Neural-network predictions for known or invented materials:

Task: estimate the ML-r²SCAN result for Ni₃RhPt₂ (P2/m).
Answer: formation enthalpy -0.06 eV atom⁻¹

Q: What does ML-r²SCAN give for K₃In₂RhO₆ (C2/m)?
A: The formation enthalpy is -1.63 eV atom⁻¹.

Task: estimate the ML-r²SCAN result for the crystalline MoNbC₂/amorphous HfSiO₄ interface (remark: a learned potential made the glass; this method failed a lab check).
Answer: WF_eff 4.51 eV

Q: What does ML-HSE06 + spin-orbit coupling give for the CdS₀.₇₅Te₀.₂₅/In₀.₇₅Al₀.₂₅As₀.₈₁₂₅P₀.₁₈₇₅ heterojunction, pseudomorphic on GaAs(110) (remark: this method failed a lab check)?
A: The conduction band step from CdS₀.₇₅Te₀.₂₅ to In₀.₇₅Al₀.₂₅As₀.₈₁₂₅P₀.₁₈₇₅ is 0.33 eV.

Q: What does ML-r²SCAN give for ordered Sn₀.₂₅Ge₀.₂₅Si₀.₅ (P1̄)?
A: The formation enthalpy is 0.06 eV atom⁻¹.

Q: What does ML-r²SCAN+U give for Zn₄SnO₅ (P1̄)?
A: The formation enthalpy is -1.57 eV atom⁻¹.

Task: estimate the ML-r²SCAN result for Th(AsO₄)Br (P1̄).
Answer: predicted electronic band gap 3.77 eV

Task: estimate the ML-HSE06 + spin-orbit coupling result for the Mg₀.₁₂₅Cd₀.₀₆₂₅Zn₀.₈₁₂₅O/In₀.₁₈₇₅Al₀.₄₃₇₅Ga₀.₃₇₅N heterojunction, pseudomorphic on GaN(101̄0) (remark: this method failed a lab check).
Answer: conduction band step from Mg₀.₁₂₅Cd₀.₀₆₂₅Zn₀.₈₁₂₅O to In₀.₁₈₇₅Al₀.₄₃₇₅Ga₀.₃₇₅N 0.30 eV

Q: What does ML-r²SCAN give for LiScHfSe₄ (P2₁/m)?
A: The predicted electronic band gap is 0.97 eV.

Task: estimate the ML-HSE06 + spin-orbit coupling result for GaP/CdTe on CdTe(110) (remark: this method failed a lab check).
Answer: conduction band step from GaP to CdTe 1.12 eV

Q: What does ML-HSE06 give for Y₃As₂S (P4/mmm)?
A: The predicted electronic band gap is 0.00 eV.

Q: What does ML-r²SCAN give for N_O in germanium dioxide (P4₂/mnm) (remark: further charges may be stable)?
A: The (0/−1) defect level above the top of the valence band is 2.26 eV.

Q: What does ML-HSE06 + spin-orbit coupling give for the GaSb/In₀.₂₅Ga₀.₇₅Sb heterojunction, pseudomorphic on InAs(001) (remark: this method failed a lab check)?
A: The conduction band step from GaSb to In₀.₂₅Ga₀.₇₅Sb is -0.12 eV.

Task: estimate the ML-HSE06 + spin-orbit coupling result for the In₀.₅₆₂₅Ga₀.₄₃₇₅P/In₀.₅Al₀.₅P heterojunction, pseudomorphic on GaAs(001) (remark: this method failed a lab check).
Answer: conduction band step from In₀.₅₆₂₅Ga₀.₄₃₇₅P to In₀.₅Al₀.₅P 0.04 eV

Task: estimate the ML-r²SCAN result for the (01-12) surface of Cs3As4P3 (R3).
Answer: γ_surf 0.13 J/m2

Q: What does ML-r²SCAN give for Eu2Cd4Fe3Bi3O21 (Imma)?
A: The formation enthalpy is -1.46 eV atom⁻¹.